Using Zn4YCaO10? Its ML-estimated average atomic volume is 12.48 Å³.